At the ML-r2SCAN level, Ba₄CaMg₃ [Pmmm] shows a bulk resistivity at room temperature of 58 μΩ·cm.
According to ML-PBEsol, Hf₄In₅Mg [P4/mmm] has a bulk resistivity at room temperature of 19 μΩ·cm.